Machine-learning estimates, not calculations

[ML-predicted r²SCAN+rVV10] film of Y5Si3(10-10) on InOF(101) (remark: this method failed a lab check: work of separation): work per unit area to separate the interface into two free surfaces = 3.29 J/m²
[ML-predicted r²SCAN+rVV10] film of As2Te3(001) on Cu2ZnSiS4(010): work per unit area to separate the interface into two free surfaces = 0.33 J/m²
[ML-predicted r²SCAN+rVV10] film of V2GaC(0001) on PtTe(0001): work per unit area to separate the interface into two free surfaces = 2.64 J/m²
[ML-predicted r²SCAN+rVV10] film of Cd(10-11) on BP(110) (remark: this method failed a lab check: work of separation): work per unit area to separate the interface into two free surfaces = 1.31 J/m²
[ML-predicted r²SCAN+rVV10] Pm-3n Nb3Au(110) on Pm-3m MgPd(110): work per unit area to separate the interface into two free surfaces = 2.99 J/m²
[ML-predicted r²SCAN+rVV10] film of Ta2Ni(110) on BiNbO4(010) (remark: this method failed a lab check: work of separation): work per unit area to separate the interface into two free surfaces = 3.04 J/m²
[ML-predicted r²SCAN+rVV10] Sn(100)/Ga2O3(11−20) (corundum type) (remark: this method failed a lab check: a work of adhesion's change between two substrates): reversible work per unit area to separate the interface into two free surfaces = 0.59 J/m²
[ML-predicted r²SCAN+rVV10] film of Sr2ZnN2(110) on MgGeN2(120): work per unit area to separate the interface into two free surfaces = 1.35 J/m²
[ML-predicted r²SCAN+rVV10] Pm-3m ScRh3(100) on Pm-3m TmTl(110): work per unit area to separate the interface into two free surfaces = 3.83 J/m²
[ML-predicted r²SCAN+rVV10] Cmcm NbB(001) on I41/amd Sn(100): work per unit area to separate the interface into two free surfaces = 2.67 J/m²
[ML-predicted r²SCAN+rVV10] film of ZrMo2(111) on MnIr(101): work per unit area to separate the interface into two free surfaces = 4.88 J/m²
[ML-predicted r²SCAN+rVV10] film of MgAg(100) on Ca3SnO(110) (remark: this method failed a lab check: work of separation): work per unit area to separate the interface into two free surfaces = 1.41 J/m²
[ML-predicted r²SCAN+rVV10] R-3m B6As(0001) on Fm-3m Be2C(111): work per unit area to separate the interface into two free surfaces = 1.74 J/m²
[ML-predicted r²SCAN+rVV10] film of MgTi2O5(001) on tetragonal ZrO2(100): work per unit area to separate the interface into two free surfaces = 1.9 J/m²
[ML-predicted r²SCAN+rVV10] film of TiIr3(110) on TiN(100): work per unit area to separate the interface into two free surfaces = 3.01 J/m²
[ML-predicted r²SCAN+rVV10] film of Pd4S(100) on trigonal Si3N4(10-10) (remark: this method failed a lab check: work of separation): work per unit area to separate the interface into two free surfaces = 2.36 J/m²
[ML-predicted r²SCAN+rVV10] Pnma Sb2S3(100) on Fm-3m AgCl(100): work per unit area to separate the interface into two free surfaces = 0.43 J/m²
[ML-predicted r²SCAN+rVV10] film of RbF(100) on BaO(100): work per unit area to separate the interface into two free surfaces = 0.67 J/m²
[ML-predicted r²SCAN+rVV10] Cmcm YSi(010) on Im-3m Li(110): work per unit area to separate the interface into two free surfaces = 1.16 J/m²
[ML-predicted r²SCAN+rVV10] Pm-3m FeNi3(111) on P4/nmm ZrS(001): work per unit area to separate the interface into two free surfaces = 1.91 J/m²
[ML-predicted r²SCAN+rVV10] film of CoSn2(100) on MgWO4(010) (remark: this method failed a lab check: work of separation): work per unit area to separate the interface into two free surfaces = 0.34 J/m²
[ML-predicted r²SCAN+rVV10] P-6m2 WC(10-10) on P6222 NbSi2(10-10): work per unit area to separate the interface into two free surfaces = 3.58 J/m²
[ML-predicted r²SCAN+rVV10] film of LiI(111) on Cs2SnCl6(111): work per unit area to separate the interface into two free surfaces = 0.31 J/m²
[ML-predicted r²SCAN+rVV10] film of SrSn2As2(0001) on Pd2B(110): work per unit area to separate the interface into two free surfaces = 1.38 J/m²
[ML-predicted r²SCAN+rVV10] Pm-3m FeCo(110) on R-3c GaF3(10-14) (remark: this method failed a lab check: work of separation): work per unit area to separate the interface into two free surfaces = 1.37 J/m²
[ML-predicted r²SCAN+rVV10] film of TaRu(101) on Pd4S(100): work per unit area to separate the interface into two free surfaces = 4.61 J/m²
[ML-predicted r²SCAN+rVV10] P-62m TaN(10-10) on P-3c1 Mg4Nb2O9(0001) (remark: this method failed a lab check: work of separation): work per unit area to separate the interface into two free surfaces = 2.21 J/m²
[ML-predicted r²SCAN+rVV10] TiAl(101) on MoB(112) (α-MoB structure) (remark: this method has passed no lab check, and failed one on pairs that react): reversible work per unit area to separate the interface into two free surfaces = 4.23 J/m²
[ML-predicted r²SCAN+rVV10] film of TbZn(110) on ThCu2P2(0001) (remark: this method failed a lab check: work of separation): work per unit area to separate the interface into two free surfaces = 2.04 J/m²
[ML-predicted r²SCAN+rVV10] film of B6As(01-12) on KZnF3(110): work per unit area to separate the interface into two free surfaces = 1.65 J/m²
[ML-predicted r²SCAN+rVV10] film of NbAs(001) on RuS2(100) (remark: this method failed a lab check: work of separation): work per unit area to separate the interface into two free surfaces = 3.03 J/m²
[ML-predicted r²SCAN+rVV10] film of hexagonal La(0001) on BaMg2P2(0001) (remark: this method failed a lab check: work of separation): work per unit area to separate the interface into two free surfaces = 1.41 J/m²